* Zr$_2$Ca$_2$BaS$_7$ (#44): ML-DFT-r2SCAN upper limit of the phonon spectrum 430 cm^-1